Surrogate-model predictions for real and hypothetical materials:

K₂Cd(SO₄)₂·2H₂O [P-1]
functional: ML-HSE06
estimated band gap: 6.35 eV

caesium tetrachlorogallate [Pnma]
functional: ML-HSE06
estimated band gap: 6.15 eV

LiLaH₄ [I4₁/a]
functional: ML-HSE06
estimated band gap: 3.28 eV

CaAg₂Bi₂ [Cmcm]
functional: ML-HSE06
estimated band gap: 0.00 eV

Li₂LaAsS₄ [P2/m]
functional: ML-HSE06
estimated band gap: 1.82 eV

Li₆ThPaBiO₉ [Imm2]
functional: ML-HSE06
estimated band gap: 3.68 eV

AgGa₂HSe₂ [I-4m2]
functional: ML-GW (G₀W₀@r²SCAN)
estimated band gap: 1.32 eV

TiGeO₄ [Pmn2₁]
functional: ML-HSEsol
estimated band gap: 3.20 eV

GeCN₃H₆I₃ [P2₁/c]
functional: ML-HSE06
estimated band gap: 3.33 eV

YMg₃Sc₁₂Ga₉Pd₅ [P2/m]
functional: ML-HSE06
estimated band gap: 0.00 eV

Cd₃TeI₄ [I-4m2]
functional: ML-GW (G₀W₀@r²SCAN)
estimated band gap: 3.14 eV

Ti₂SiIn [P4/mmm]
functional: ML-HSE06
estimated band gap: 0.00 eV